# Properties predicted by machine learning

## Ta<sub>5</sub>VC<sub>6</sub> (tantalum vanadium carbide) (space group C2/m), neutral Ta vacancy, Ta-rich conditions
ML-DFT (r2SCAN) results
formation enthalpy: 3.4 eV

## SrTiN<sub>2</sub> (strontium titanium nitride) (space group R-3m), neutral N vacancy, N-rich conditions
ML-DFT (r2SCAN) results
formation enthalpy: 1.7 eV

## TiAs (space group P63/mmc), neutral Ti vacancy, Ti-rich
ML-DFT (r2SCAN) results
formation enthalpy: 2.4 eV

## Mg<sub>4</sub>BAsSe<sub>4</sub> (space group Cm), neutral Se vacancy, Se-rich conditions
ML-r2SCAN+rVV10 results
formation enthalpy: 4.0 eV

## MgB<sub>2</sub> (magnesium diboride) (space group I4<sub>1</sub>/amd), neutral Mg vacancy, Mg-rich conditions
ML-DFT (r2SCAN) results
formation enthalpy: 2.1 eV

## Ta-Ni-Ga compound TaNiGa (space group F-43m), neutral Ni vacancy, Ni-rich conditions
ML-DFT (r2SCAN) results
formation enthalpy: 3.2 eV

## Li-Sr-Al compound LiSrAl<sub>3</sub> (space group I-4m2), neutral Li vacancy, Li-rich conditions
ML-DFT (r2SCAN) results
formation enthalpy: 1.1 eV

## La-Mg-In-Ni compound La<sub>3</sub>Mg<sub>3</sub>In<sub>3</sub>Ni<sub>5</sub> (space group P-1), neutral Ni vacancy, Ni-rich conditions
ML-DFT (r2SCAN) results
formation enthalpy: 0.5 eV

## SrTiO3 (space group R-3c), neutral O vacancy, O-rich
ML-DFT (r2SCAN) results
formation enthalpy: 5.3 eV

## Pd5Au2Sn (space group I4/mmm), neutral Pd vacancy, Pd-rich
ML-r2SCAN+rVV10 results
formation enthalpy: 0.9 eV

## RbSr<sub>3</sub>AlSb<sub>2</sub>Se<sub>2</sub> (space group P2/m), neutral Se vacancy, Se-rich conditions
ML-DFT (r2SCAN) results
formation enthalpy: 5.1 eV

## YGe<sub>14</sub>Au (space group P-43m), neutral Ge vacancy, Ge-rich conditions
ML-DFT (r2SCAN) results
formation enthalpy: 1.4 eV

## La2Mg2Te5 (space group P-4m2), neutral Mg vacancy, Mg-rich
ML-r2SCAN+rVV10 results
formation enthalpy: 2.5 eV

## Fe<sub>3</sub>AlC<sub>4</sub> (iron aluminum carbide) (space group P-31m), neutral C vacancy, C-rich conditions
ML-DFT (r2SCAN) results
formation enthalpy: -0.2 eV

## CeIrGe (cerium iridium germanide) (space group Pnma), neutral Ir vacancy, Ir-rich conditions
ML-DFT (r2SCAN) results
formation enthalpy: 1.9 eV

## YNbRh2Bi2 (space group Pmn21), neutral Rh vacancy, Rh-rich
ML-DFT (r2SCAN) results
formation enthalpy: 2.2 eV

## Ir<sub>2</sub>S<sub>3</sub> (iridium sesquisulfide) (space group Pmmn), neutral S vacancy, S-rich conditions
ML-r2SCAN+rVV10 results
formation enthalpy: 3.0 eV

## Hf<sub>4</sub>Ti<sub>2</sub>Ge<sub>3</sub>O<sub>6</sub> (space group P-1), neutral O vacancy, O-rich conditions
ML-DFT (r2SCAN) results
formation enthalpy: 5.8 eV

## Co<sub>2</sub>SiP<sub>4</sub> (space group Fd-3m), neutral Co vacancy, Co-rich conditions
ML-DFT (r2SCAN) results
formation enthalpy: 2.4 eV

## Sc₂HgSiO₆ (space group No. 2), neutral V_Hg, Hg-rich conditions
ML-DFT (r2SCAN) results
formation enthalpy: 3.4 eV

## KCuTiTeSe2 (space group Cmcm), neutral Cu vacancy, Cu-rich
ML-r2SCAN+rVV10 results
formation enthalpy: 0.3 eV

## FeSb<sub>2</sub>Mn<sub>3</sub> (space group Cmmm), neutral Fe vacancy, Fe-rich conditions
ML-DFT (r2SCAN) results
formation enthalpy: 0.4 eV

## Ti<sub>3</sub>N<sub>2</sub> (titanium nitride) (space group R-3m), neutral N vacancy, N-rich conditions
ML-DFT (r2SCAN) results
formation enthalpy: 4.1 eV

## MnSiTe<sub>3</sub> (space group R-3), neutral Te vacancy, Te-rich conditions
ML-r2SCAN+rVV10 results
formation enthalpy: 1.6 eV